Learned estimates of DFT results (not simulated directly):

Calculations on a neutral Ru-site vacancy in tetragonal TiW2MnRu5Al3 (space group I-4m2) (Ru-rich) with ML-DFT (r2SCAN) yield a formation energy E_f of 2.57 eV.
Calculations on a neutral Te-site vacancy in cubic La2CaTe4 (space group Fd-3m) (Te-rich) with ML-r2SCAN+rVV10 yield a formation energy E_f of 4.12 eV.
Calculations on a neutral O-site vacancy in monoclinic RuCaO4 (space group C2/m) (O-rich) with ML-DFT (r2SCAN) yield a formation energy E_f of 1.43 eV.
With ML-DFT (r2SCAN), we obtain for a neutral Eu-site vacancy in orthorhombic EuAuAl (space group Pnma) (Eu-rich) a formation energy E_f of 2.43 eV.
Calculations on a neutral Se-site vacancy in orthorhombic Bi2SSe2 (space group Immm) (Se-rich) with ML-r2SCAN+rVV10 yield a formation energy E_f of 1.59 eV.
With ML-DFT (r2SCAN), we obtain for a neutral Mg-site vacancy in tetragonal LaMg5Zn4 (space group P4/mmm) (Mg-rich) a formation energy E_f of 0.81 eV.
Calculations on a neutral S vacancy in RbNa2As3Pd3S12 (space group P-1) (S-rich) with ML-r2SCAN+rVV10 yield a formation energy E_f of 0.73 eV.
With ML-DFT (r2SCAN), we obtain for a neutral Ba-site vacancy in hexagonal BaRh (space group P63/mmc) (Ba-rich) a formation energy E_f of 2.31 eV.
With ML-DFT (r2SCAN), we obtain for a neutral Se vacancy in Mg2CdSe3 (space group Cc) (Se-rich) a formation energy E_f of 3.51 eV.
Calculations on a neutral Re-site vacancy in tetragonal ReOsGaGe2 (space group I4mm) (Re-rich) with ML-r2SCAN+rVV10 yield a formation energy E_f of 1.33 eV.
With ML-DFT (r2SCAN), we obtain for a neutral O-site vacancy in orthorhombic La3Ta7O20 (space group Cmmm) (O-rich) a formation energy E_f of 6.17 eV.
Calculations on a neutral Te-site vacancy in rhombohedral CdInSbTe (space group R3m) (Te-rich) with ML-r2SCAN+rVV10 yield a formation energy E_f of 2.57 eV.
With ML-DFT (r2SCAN), we obtain for a neutral Ag-site vacancy in monoclinic Zr6In3AgGe6 (space group C2/m) (Ag-rich) a formation energy E_f of 0.26 eV.
Calculations on a neutral Sn-site vacancy in rhombohedral ZnSnO3 (space group R3c) (Sn-rich) with ML-DFT (r2SCAN) yield a formation energy E_f of 10.62 eV.
Calculations on a neutral Pb-site vacancy in orthorhombic Ir3Pb4 (space group Pnma) (Pb-rich) with ML-DFT (r2SCAN) yield a formation energy E_f of 1.35 eV.
Calculations on a neutral Sr-site vacancy in hexagonal Sr3CrC3 (space group P63/m) (Sr-rich) with ML-DFT (r2SCAN) yield a formation energy E_f of 2.26 eV.